junction between Ge and AlGaAs (Al content 56.25%) grown on GaAs(001)
functional: ML-HSE06 + SOC
remark: this method failed a lab check
CBO (Al0.5625Ga0.4375As relative to Ge): 0.25 eV

CaAl2Se4 [Pc]
functional: ML-HSE
predicted E_gap: 3.79 eV